trigonal Ir3LuTe2 (#164) / ML-DFT (r2SCAN) / Drude plasma frequency 3.50 eV
rhombohedral La2O3 (#167), (01-12) surface / ML-r2SCAN+rVV10 / VBM depth below vacuum 4.16 eV
monoclinic Hg2CaO2 (#12), substitutional F on the O site (F_{O}) / ML-r2SCAN with HSE06 band edges (remark: further charges may be stable) / (+1/0) defect level above the top of the valence band 1.60 eV
orthorhombic YLa2O3 (#65) / ML-DFT (r2SCAN) / Drude plasma frequency 4.96 eV